Neural-network predictions.

GeSiTeSe glass (atomic ratio Ge:Si:Te:Se = 21:23:50:6) by ML-r²SCAN+D3 (remark: a learned potential made the glass) → predicted electronic gap not counting tail states 1.2 eV
GeSe [Pnma, orthorhombic], point defect As_Se by ML-r²SCAN+rVV10 with HSE06 band edges (remark: further charges may be stable) → E(0/-) - E_VBM 0.1 eV
amorphous Co73Hf19Si5B3 by ML-r2SCAN (remark: a learned potential made the glass) → mass density ρ_m 10.4 g/cm3
NbSe2–Bi2Te3 monolayer interface by ML-r²SCAN+rVV10 → unrelaxed work of adhesion 0.3 J/m2
Cu, dilute In solute by ML-r2SCAN → enthalpy of dissolution of the solute from its elemental form 0.4 eV
Sc8Fe3Co14Pt7 [Fmmm] by ML-r2SCAN → incompressibility 159 GPa
Zn2MoO5 [P-1] by ML-HSE06 → predicted bandgap 4.0 eV
AlN(000-1)/LaZn interface by ML-r²SCAN with HSE06 band edges (remark: this method failed a lab check) → Schottky barrier to the conduction band 2.7 eV
interface between Bi(0001) and KMgF3(110) by ML-r²SCAN+rVV10 with HSE06 band edges → Schottky barrier to the conduction band 3.6 eV
Pm-3m CuAu3(110) on I4/mmm NbPd3(001) by ML-r²SCAN+rVV10 (remark: this method failed a lab check) → interfacial work of separation 3.8 J/m2
NdCo2Al [Pmma, orthorhombic] by ML-PBEsol → resistivity ρ at 300 K 70 micro-ohm cm
amorphous Sb47Si13Te40 by ML-r²SCAN+rVV10 (remark: a learned potential made the glass) → Young modulus 24 GPa
In0.6875Ga0.3125As/AlSb on a (001) GaSb substrate by ML-HSE06 + SOC (remark: this method failed a lab check) → band offset CBM(AlSb) − CBM(In0.6875Ga0.3125As) 1.4 eV
Sc5Cr2Te12 [C2/m, monoclinic] by ML-HSE06 → predicted bandgap 0.0 eV
La4GaBi3Te4 [Pca21, orthorhombic] by ML-HSE06 → predicted bandgap 0.0 eV
Si–W–B–O–N glass (18.6 at.% Si, 8.6 at.% W, 6 at.% B, 56.8 at.% O and 10 at.% N) by ML-r²SCAN+rVV10 (remark: a learned potential made the glass) → energy of formation from the elements -2.4 eV per atom